Machine-learning estimates for materials that may not exist:

With ML-r2SCANh, we obtain for tetragonal Na3Sm6V2IrO18 [P-4] an electronic part of the relative permittivity (ε_el) of 4.14.
With ML-r2SCAN and r2SCAN+rVV10, we obtain for monoclinic CdHg2Te3 [Cc] an electronic part of the relative permittivity (ε_el) of 12.2.
With ML-r2SCAN and r2SCAN+rVV10, we obtain for K6BaAuBr7 [I-4] an electronic part of the relative permittivity (ε_el) of 2.84.
With ML-DFT-HSE06, we obtain for monoclinic YSeI [P21/c] an electronic part of the relative permittivity (ε_el) of 4.97.
With ML-r2SCAN and r2SCAN+rVV10, we obtain for monoclinic Cs4BeZnSn2Te8 [C2/m] an electronic part of the relative permittivity (ε_el) of 5.62.
With ML-DFT-HSE06, we obtain for monoclinic LiZn(CO3)(OH) [Pc] an electronic part of the relative permittivity (ε_el) of 2.48.
With ML-DFT-r2SCAN, we obtain for tetragonal LiLaMo2O8 [I-4] an electronic part of the relative permittivity (ε_el) of 3.98.
With ML-r2SCANh, we obtain for triclinic CuCd2GaS4 [P-1] an electronic part of the relative permittivity (ε_el) of 5.83.
Calculations on smirnite (Bi2O2(TeO3)) with ML-DFT-r2SCAN yield an electronic part of the relative permittivity (ε_el) of 5.14.
Calculations on SrPrInS4 [Pnma] with ML-DFT-HSE06 yield an electronic part of the relative permittivity (ε_el) of 5.27.
Calculations on orthorhombic Ba6Sn5Hg4Se20 [Fdd2] with ML-r2SCAN and r2SCAN+rVV10 yield an electronic part of the relative permittivity (ε_el) of 6.64.
With ML-DFT-r2SCAN, we obtain for orthorhombic TlCu2CeS4 [Ama2] an electronic contribution to the dielectric constant from r2SCAN of 9.4.
With ML-DFT-HSE06, we obtain for monoclinic BaMg3Ti4O12 [Pm] an electronic part of the relative permittivity (ε_el) of 4.64.
Calculations on AgN3O4 [Pbca] with ML-DFT-HSE06 yield an electronic part of the relative permittivity (ε_el) of 2.97.
Calculations on hexagonal Ga6ThTe8 [P63/mmc] with ML-DFT-r2SCAN yield an electronic contribution to the dielectric constant from r2SCAN of 8.7.
With ML-DFT-r2SCAN, we obtain for monoclinic Hg2BrF [Cm] an electronic contribution to the dielectric constant from r2SCAN of 4.84.
Calculations on orthorhombic Ba2Ga2O5 [Ima2] with ML-DFT-r2SCAN yield an electronic contribution to the dielectric constant from r2SCAN of 3.91.
Calculations on monoclinic SrCdSi [Pm] with ML-DFT-r2SCAN yield an electronic part of the relative permittivity (ε_el) of 18.8.
With ML-DFT-HSE06, we obtain for monoclinic PtMoO4 [C2] an electronic part of the relative permittivity (ε_el) of 6.06.
With ML-DFT-r2SCAN, we obtain for Ba4Sr3Y4MgNb4O24 [C2/m] an electronic part of the relative permittivity (ε_el) of 4.41.
Calculations on Na5Cu2AlF12 [P-1] with ML-HSE06, on the structure from r2SCAN+U yield an electronic part of the relative permittivity (ε_el) of 1.97.
Calculations on orthorhombic LaMgMnTeS2 [Pmm2] with ML-DFT-r2SCAN yield an electronic contribution to the dielectric constant from r2SCAN of 8.00.
With ML-HSEsol, we obtain for Sr2ZnAlSi2P5Se [P1] an electronic part of the relative permittivity (ε_el) of 7.53.
With ML-DFT-HSE06, we obtain for monoclinic K2CoF5 [P21/c] an electronic part of the relative permittivity (ε_el) of 2.17.